| crystal | symmetry | case | functional | remark | result |
|---|---|---|---|---|---|
| InP(100) with a TeO2(101) overlayer, coincidence cell 2 | - | - | ML-r2SCAN+rVV10 with HSE06 band edges | - | valence offset (film less substrate) -1.89 eV |
| BaCaMn4InAu3 | R3m | - | ML-r2SCAN meta-GGA | - | plasma frequency 2.47 eV |
| PbSnO3/BaZr0.5Ti0.5O3 on CaHfO3(001) | - | - | an ML model of a dielectric-dependent hybrid+SOC | this method failed a lab check | electron barrier from the first layer into the second 0.39 eV |
| GdLuHfZrO7 | C2/c | - | ML-HSE06 hybrid DFT | - | electronic permittivity 3.97 |
| RuO2(110) contact to single-layer phosphorene | - | - | ML-r2SCAN+rVV10 with HSE06 band edges | this method failed a lab check | electron barrier 0.35 eV |
| Ba2Au3Sn6 | P-62m | - | ML-r2SCAN meta-GGA | - | plasma frequency 3.08 eV |
| Gd6Mo2WO18 | P-1 | - | ML-r2SCAN meta-GGA | - | electronic permittivity 4.68 |
| Ca2LaO2(AsO4) | Cmc2_1 | (110)-oriented surface, from the bulk band edges | ML-HSE06 hybrid DFT | - | ionization energy 6.17 eV |